Machine-learning estimates, not calculations

Compound	Method	Remark	Result
Hf5Al3N (0001) deposited on Ag (111)	ML-predicted r²SCAN+rVV10	-	separation work 2.66 J/m^2
Bi (0001) deposited on BP (110)	ML-predicted r²SCAN+rVV10	this method failed a lab check: work of separation	separation work 0.49 J/m^2
Ca (111) on a ZrSi (210) (FeB structure) substrate	ML-predicted r²SCAN+rVV10	this method has passed no lab check, and failed one on pairs that react	ideal work of separation (W_sep) 1.8 J/m^2
Co2B (101) deposited on CaTiO3 (001)	ML-predicted r²SCAN+rVV10	this method failed a lab check: work of separation	separation work 1.21 J/m^2